{"compound": "In3 Ir8 La28 Pt21 Se4", "space_group": "Imma", "method": "ML-r²SCAN", "C44 [GPa]": 28}